Surrogate-model predictions

[ML-estimated r2SCAN+rVV10] P63/mmc Ta2GaC (0001) grown on I41/amd YSi2 (103): interface separation energy = 3.84 J/m2
[ML-estimated r2SCAN+rVV10] Ca-terminated CaZrO3 (010) (orthorhombic perovskite structure)/Nb (110) interface (remark: this method failed a lab check: a work of adhesion's change between two substrates): work of interfacial separation per unit area = 1.44 J/m2
[ML-estimated r2SCAN+rVV10] CaO (001) (rock salt structure)/CuAu (101) interface (remark: this method failed a lab check: a work of adhesion's change between two substrates): work of interfacial separation per unit area = 0.88 J/m2
[ML-estimated r2SCAN+rVV10] Pm-3m TiRe(110) on P6/mmm AlB2(10-12): interface separation energy = 4.61 J/m2
[ML-estimated r2SCAN+rVV10] WC-terminated W2C (110) (ζ-Fe2N structure)/Ag (111) interface (remark: this method has passed no lab check, and failed one on pairs that react): work of interfacial separation per unit area = 2.34 J/m2
[ML-estimated r2SCAN+rVV10] P63/mmc La (0001) grown on Fm-3m BaO (100) (remark: this method failed a lab check: work of separation): interface separation energy = 0.91 J/m2
[ML-estimated r2SCAN+rVV10] Pnma Nb2C (201) grown on Cmcm VB (010): interface separation energy = 5.79 J/m2
[ML-estimated r2SCAN+rVV10] Im-3m V(110) on Fd-3m MgIn2S4(100) (remark: this method failed a lab check: work of separation): interface separation energy = 2.52 J/m2